ML-r²SCAN+rVV10, without spin-orbit coupling, averaged at 300 K, over all directions gives Al<sub>6</sub>GaSi<sub>2</sub>C<sub>2</sub>N<sub>7</sub> [P-1] a mean hole effective mass m<sub>h</sub>* of 1.51 m0.
ML-r²SCAN+rVV10 predicts that TlScCl<sub>4</sub> [P2/c] has a hole eff. mass of 1.41 m0.
ML-r2SCAN meta-GGA predicts that CaAg2SeF8 [Pmmn] has a hole eff. mass of 7.6 m0.
ML-r²SCAN+rVV10 gives MnZn7Te4Se2S2 [R3m] a hole eff. mass of 0.56 m0.